Estimates for ideal, clean interfaces

We ran ML-r2SCAN+rVV10 on Rh(001)/Nb<sub>2</sub>C(0001) (remark: this method has passed no lab check, and failed one on pairs that react) and found that its work of separation is 6.42 J/m². When NbGa<sub>3</sub>(101) with a Cu(111) overlayer is calculated with ML-r2SCAN+rVV10, the work of separation is 3 J/m². We ran ML-r2SCAN+rVV10 on Pm-3m CoGa(110) on F-43m AlP(110) (remark: this method failed a lab check: work of separation) and found that its work of separation is 1.72 J/m². We ran ML-r2SCAN+rVV10 on Pnnm Pd2B(010) on Pm-3m CsPbF3(100) (remark: this method failed a lab check: work of separation) and found that its work of separation is 0.83 J/m². We ran ML-r2SCAN+rVV10 on ZrGe(010) with a Nb<sub>2</sub>GaC(0001) overlayer and found that its work of separation is 3.83 J/m². When Ni<sub>3</sub>Ge(111) with a Rh(100) overlayer is calculated with ML-r2SCAN+rVV10, the work of separation is 4.44 J/m². When Ca<sub>4</sub>Sb<sub>2</sub>O(001) with a NdHg(100) overlayer is calculated with ML-r2SCAN+rVV10 (remark: this method failed a lab check: work of separation), the work of separation is 1.12 J/m². We ran ML-r2SCAN+rVV10 on Rb<sub>2</sub>Se<sub>3</sub>(010) with a Ti<sub>6</sub>Ge<sub>5</sub>(010) overlayer (remark: this method failed a lab check: work of separation) and found that its work of separation is 1.37 J/m². We ran ML-r2SCAN+rVV10 on PaN(100) with a Pt<sub>2</sub>Ge(10-10) overlayer and found that its work of separation is 3.43 J/m². We ran ML-r2SCAN+rVV10 on GaPO<sub>4</sub>(0001) with a SrTl(111) overlayer (remark: this method failed a lab check: work of separation) and found that its work of separation is 2.67 J/m². When P63/mmc Mg(0001) on P213 RuSi(100) is calculated with ML-r2SCAN+rVV10 (remark: this method failed a lab check: work of separation), the work of separation is 2.47 J/m². We ran ML-r2SCAN+rVV10 on δ-NbN(100) with a V<sub>2</sub>GaC(10-10) overlayer and found that its work of separation is 1.41 J/m². We ran ML-r2SCAN+rVV10 on Ga(010)/rutile-type GeO<sub>2</sub>(101) (remark: this method failed a lab check: a work of adhesion's change between two substrates) and found that its work of separation is 1.74 J/m². We ran ML-r2SCAN+rVV10 on Co<sub>2</sub>MnGe(111) with a PdGa(100) overlayer and found that its work of separation is 3.5 J/m². When TiAl<sub>3</sub>(001) with a NbB(111) overlayer is calculated with ML-r2SCAN+rVV10, the work of separation is 4.22 J/m². We ran ML-r2SCAN+rVV10 on BaPd(010) with a PaAs<sub>2</sub>(001) overlayer and found that its work of separation is 0.97 J/m². We ran ML-r2SCAN+rVV10 on YPt<sub>3</sub>(100) with a hexagonal NbN(10-10) overlayer and found that its work of separation is 2.8 J/m². We ran ML-r2SCAN+rVV10 on YInO<sub>3</sub>(10-10) with a SrS<sub>2</sub>(001) overlayer and found that its work of separation is 0.71 J/m². We ran ML-r2SCAN+rVV10 on KPrO<sub>2</sub>(10-14) with a Ba<sub>3</sub>P<sub>4</sub>(010) overlayer and found that its work of separation is 0.45 J/m². We ran ML-r2SCAN+rVV10 on Nb<sub>3</sub>Au(100) with a PaN(100) overlayer and found that its work of separation is 2.75 J/m². When Pd<sub>13</sub>Te<sub>3</sub>(100) with a NbPd<sub>3</sub>(001) overlayer is calculated with ML-r2SCAN+rVV10, the work of separation is 4.29 J/m². We ran ML-r2SCAN+rVV10 on MoSe<sub>2</sub>(0001) with a Ba<sub>3</sub>V<sub>2</sub>O<sub>8</sub>(0001) overlayer and found that its work of separation is 0.3 J/m². We ran ML-r2SCAN+rVV10 on AgScSe<sub>2</sub>(10-10) with a PtCoO<sub>2</sub>(0001) overlayer (remark: this method failed a lab check: work of separation) and found that its work of separation is 3.11 J/m². When Au(111) with a BaAg<sub>5</sub>(0001) overlayer is calculated with ML-r2SCAN+rVV10, the work of separation is 2.22 J/m². When YSF(0001) with an Y<sub>2</sub>Si<sub>2</sub>O<sub>7</sub>(110) overlayer is calculated with ML-r2SCAN+rVV10, the work of separation is 1.5 J/m². We ran ML-r2SCAN+rVV10 on V(100) with a ZrSi(001) overlayer and found that its work of separation is 3.51 J/m². When Pm-3n Nb3Sn(110) on Cc Cu2SnS3(010) is calculated with ML-r2SCAN+rVV10 (remark: this method failed a lab check: work of separation), the work of separation is 3.88 J/m². We ran ML-r2SCAN+rVV10 on Fm-3m Co2MnSi(111) on Pmmn Cu3Al(100) and found that its work of separation is 3.38 J/m². We ran ML-r2SCAN+rVV10 on Fm-3m Co(100) on Cmc21 Ca3Ti2O7(100) (remark: this method failed a lab check: work of separation) and found that its work of separation is 0.95 J/m². When TiN(001) on Li3PO4(010) (lithiophosphate structure) is calculated with ML-r2SCAN+rVV10 (remark: this method failed a lab check: a work of adhesion's change between two substrates), the work of separation is 0.69 J/m². We ran ML-r2SCAN+rVV10 on PtAl(110) with a Pt<sub>3</sub>Te<sub>4</sub>(0001) overlayer and found that its work of separation is 1.38 J/m². We ran ML-r2SCAN+rVV10 on P-31m Ta2N(10-10) on Fm-3m Al(111) and found that its work of separation is 3.14 J/m².